Q: What does ML-r2SCAN give for BaMgTa2O7 in Immm (at 300 K)?
A: The ω at 90% κph accumulation is 289 1/cm.

Q: What does ML-r2SCAN give for Ca2ScSbO6 in P21/c (at 300 K)?
A: The ω at 90% κph accumulation is 222 1/cm.

Task: estimate the ML-r2SCAN+rVV10 result for Nb2NiO6 in C2 (T = 300 K).
Answer: ω at 90% κph accumulation 202 1/cm

Task: estimate the ML-r2SCAN result for ScLiSi2O6 pyroxene in C2/c (T = 300 K).
Answer: ω at 90% κph accumulation 302 1/cm